Approximate values from a learned model for possibly hypothetical materials (not simulated directly).

Within ML-HSE06 on a learned potential's paths, Li_i migration in CsLiS in P4/nmm (ion charge: 1, path: the easiest) is found to have an E_m of 0.34 eV. Eu migration by the interstitial mechanism in Eu4OCl6 in P63mc (charge: 2, path: the easiest) was studied in ML-HSE06 on a learned potential's paths, where its E_m equals 1.94 eV. Within ML-HSE06 on a learned potential's paths, Np migration by the vacancy mechanism in NpTaO4 in C2/c (charge: 1, path: the easiest) is found to have an E_m of 2.86 eV. Zn migration by the interstitial mechanism in CdZnSe2 in R3m (charge: 2, path: the easiest) was studied in ML-HSE06 on a learned potential's paths, where its E_m equals 0.75 eV. Vacancy-mediated Ba self-diffusion in BaCdO2 in Cmcm (ion charge: 2, path: the easiest) was studied in ML-r2SCAN+U on a learned potential's paths, where its E_m equals 1.59 eV. Within ML-r2SCAN+U on a learned potential's paths, vacancy-mediated Ni self-diffusion in As2NiO4 in P42/mbc (ion charge: 2, path: the easiest) is found to have an E_m of 1.33 eV. S_i migration in ordered CdTe0.25S0.75 in P-43m (path: the easiest) was studied in ML-r2SCAN+rVV10 on a learned potential's paths, where its E_m equals 0.54 eV. Vacancy-mediated Al self-diffusion in ordered Al0.5In0.25Ga0.25S in I-4 (ion charge: 1, path: the easiest) was studied in ML-r2SCAN on a learned potential's paths, where its E_m equals 1.33 eV. Vacancy-mediated Lu self-diffusion in Lu5MgO18Sc5Si in Cm (ion charge: 2, path: the easiest) was studied in ML-HSE06 on a learned potential's paths, where its E_m equals 1.97 eV. Within ML-r2SCAN on a learned potential's paths, vacancy-mediated Lu self-diffusion in CCoLu in P4/mmm (path: the easiest) is found to have an E_m of 2.06 eV. Within ML-HSE06 on a learned potential's paths, Al migration by the vacancy mechanism in InAlSb2 in P-4m2 (charge: 3, path: the easiest) is found to have an E_m of 1.83 eV. Within ML-r2SCAN+rVV10 on a learned potential's paths, vacancy-mediated Li self-diffusion in Li4Se8Sn3 in C2/m (ion charge: 1, path: the easiest) is found to have an E_m of 0.47 eV. Within ML-r2SCAN on a learned potential's paths, Zn migration by the interstitial mechanism in ZnSnP2 in I-42d (charge: 2, path: the easiest) is found to have an E_m of 0.56 eV. Vacancy-mediated Ru self-diffusion in BCrIrRu2 in P4/mmm (path: the easiest) was studied in ML-r2SCAN on a learned potential's paths, where its E_m equals 2.70 eV. Within ML-HSE06 on a learned potential's paths, vacancy-mediated Cd self-diffusion in CdMoO8P2 in P-1 (ion charge: 2, path: the easiest) is found to have an E_m of 1.66 eV. Vacancy-mediated O self-diffusion in Ca2HfO6Sn in Pnma (ion charge: -2, path: the easiest) was studied in ML-r2SCAN on a learned potential's paths, where its E_m equals 0.71 eV.